Compound & Functional & Remark & ΔE_form [eV per atom] \\
\hline
amorphous Si82Sc18 oxynitride with 19% N & ML-DFT-r2SCAN & a learned potential made the glass & -2.62 \\
amorphous Si17Ga15Se68 & ML-r2SCAN+D3 & a learned potential made the glass & -0.40 \\